Machine-learning estimates, not calculations

Task: estimate the ML-HSE06 result for a C_O substitution paired with Ta replacing a Zr atom in Hf0.5Zr0.5O2 in hafnia's polar orthorhombic form, with Hf and Zr in alternate (001) planes.
Answer: binding energy in the neutral charge state 2.43 eV

Task: estimate the surrogate HSE06 result for manganese replacing a silicon atom beside substitutional fluorine on the oxygen sublattice in sinoite (Si2N2O).
Answer: binding energy (positive if they attract) (F_O(+1) + Mn_Si(-2) → F_O–Mn_Si(-1)) 2.98 eV

Q: What does ML-predicted HSE06 give for As on the O sublattice immediately neighbouring C on the Si sublattice in α-quartz SiO2 (remark: shallow levels aren't counted)?
A: The transition level above valence band (0/-1) is 4.59 eV.

Task: estimate the ML-estimated HSE06 result for a Mn atom at an interstitial site beside a Nb atom occupying a Ga site in β-Ga2O3 [C2/m].
Answer: binding energy evaluated at the host's own trapped hole's level -1.78 eV

Q: What does ML-predicted HSE06 give for Ag on the Ga sublattice paired with a single Al atom replacing Ga at nearest-neighbour distance in zinc-blende GaAs [F-43m]?
A: The binding energy evaluated at mid-gap is 0.01 eV.

Task: estimate the surrogate HSE06 result for the Mg_La-Na_Al pair in rhombohedral LaAlO3 [R-3c].
Answer: pair binding energy at total charge -2 0.67 eV

Q: What does ML-HSE06 give for migration of interstitial chromium in HfO2 [Pca21] (polar orthorhombic, charge +6)?
A: The energy barrier for diffusion (excluding formation) is 2.4 eV.

Task: estimate the estimated HSE result for a pair made of interstitial vanadium and Ti substituting for Si in 4H-carborundum (remark: shallow levels aren't counted).
Answer: (2+/1+) CTL above the VBM 1.25 eV

Q: What does ML-estimated r2SCAN give for Co on Si moving with a neighbouring V_Si in charge state +2 in Si (diamond-cubic)?
A: The hopping barrier for long-range diffusion is 1.35 eV.

Task: estimate the ML-predicted r2SCAN result for Al atom at an interstitial site with charge -1 in bixbyite Y2O3.
Answer: energy barrier for diffusion (excluding formation) 1.49 eV

Task: estimate the surrogate HSE06 result for a complex of Cl at an O site and substitutional Re on the Zr sublattice in monoclinic ZrO2.
Answer: binding energy of the complex formed via Cl_O(+1) + Re_Zr(-2) → Cl_O–Re_Zr(-1) 1.25 eV

Task: estimate the ML-HSE06 result for Sn substituting for Al immediately neighbouring Li substituting for Al in theta-Al2O3.
Answer: binding energy (positive if they attract) (between neutral defects) 4.82 eV

Task: estimate the ML-predicted HSE06 result for the V_P defect and one O atom in place of a host P atom side by side in cubic InP [F-43m] (remark: shallow levels aren't counted).
Answer: transition level above valence band (+2/0) 0.74 eV

Task: estimate the ML-estimated HSE06 result for one C atom in an interstitial position with P on the O sublattice as its nearest neighbour in wurtzite ZnO [P63mc] (remark: shallow levels aren't counted).
Answer: (+3/+2) level measured from the valence band maximum 0.37 eV

Task: estimate the ML-predicted HSE06 result for silver replacing a germanium atom next to a phosphorus atom occupying a germanium site in diamond-cubic Ge [Fd-3m] (remark: shallow levels aren't counted).
Answer: transition level for 0/-1 relative to the VBM 0.34 eV

Q: What does ML-HSE06 give for substitutional Sb on the Mo site and the V_S defect on neighbouring sites in bulk 2H-MoS2 (remark: shallow levels aren't counted)?
A: The transition level below conduction band (-1/-2) is 0.23 eV.

Q: What does ML-predicted HSE06 give for the Lu_Ga-Na_Ga pair in wurtzite GaN [P63mc]?
A: The pair binding energy (Lu_Ga(0) + Na_Ga(-2) → Lu_Ga–Na_Ga(-2)) is 0.02 eV.

Q: What does ML-estimated r2SCAN give for the interstitial Mo atom [+1] in AlN (wurtzite)?
A: The migration barrier is 2.03 eV.

Q: What does estimated r2SCAN give for interstitial N with charge +3 in CaF2 [Fm-3m] (fluorite-type)?
A: The activation energy for migration is 0.94 eV.

Task: estimate the ML-predicted HSE06 result for a complex of lanthanum at a magnesium site and an extra, interstitial chromium atom in rock-salt MgO.
Answer: energy gain upon La_Mg(+1) + Cr_i(0) → La_Mg–Cr_i(+1) 0.34 eV

Q: What does ML-estimated HSE06 give for a Ca_W substitution paired with a Ta atom occupying a W site in 2H-WS2 [P63/mmc]?
A: The binding energy (positive if they attract) (Fermi level at the conduction band's bottom) is -1.11 eV.

Q: What does estimated HSE06 give for Ar on interstitial sites in charge state 0 in HfSiO4 [I41/amd] (zircon-type)?
A: The migration energy is 0.17 eV.

Q: What does ML-r2SCAN meta-GGA give for vanadium hopping between interstitial positions in rutile O2Sn [P42/mnm, no. 136] (+5 charge state)?
A: The migration barrier is 0.61 eV.

Task: estimate the ML-estimated r2SCAN result for Ag on C moving with a neighbouring V_C in TiC [Fm-3m] (rock-salt).
Answer: migration barrier 4.79 eV

Task: estimate the ML-estimated HSE06 result for the first-neighbour pair formed by substitutional Ga on the Ge site and Fe substituting for Ge in tetragonal GeO2 (remark: shallow levels aren't counted).
Answer: -1/-2 charge-state transition energy above the VBM 1.9 eV

Q: What does estimated HSE06 give for Zr substituting for In beside a Be atom occupying an In site in bixbyite In2O3?
A: The stabilization energy of the pair in Be_In(+1) + Zr_In(+1) → Be_In–Zr_In(+2) is -0.06 eV.

Q: What does surrogate HSE06 give for Ga at a Se site paired with substitutional Li on the W sublattice in 2H-WSe2 [P63/mmc] (remark: shallow levels aren't counted)?
A: The -1/-2 charge-state transition energy above the VBM is 1.02 eV.

Task: estimate the surrogate HSE06 result for Ca on In's site next to O on Zn's site in crystalline InGaZnO4, with Ga and Zn ordered in rows (remark: shallow levels aren't counted).
Answer: distance of the +2/+1 level below the conduction band 2.86 eV

Task: estimate the ML-predicted HSE06 result for a single Li interstitial immediately neighbouring Ga occupying one O site in wurtzite BeO [P63mc] (remark: shallow levels aren't counted).
Answer: location of ε(-1/-2) above the valence band edge 6.76 eV

Task: estimate the ML-predicted HSE06 result for diffusing Re interstitials carrying total charge 0 in BN (zinc-blende).
Answer: kinetic barrier to long-range diffusion 1.65 eV

Q: What does ML-HSE06 give for the first-neighbour pair formed by one Si atom in place of a host Cd atom and N on the Te sublattice in zinc-blende CdTe [F-43m] (remark: shallow levels aren't counted)?
A: The energy of the +1/-1 transition above the valence band top is 1.45 eV.

Task: estimate the ML-HSE06 result for Cl_As–V_As pair in charge state +3 in zinc-blende AlAs.
Answer: migration energy 2.39 eV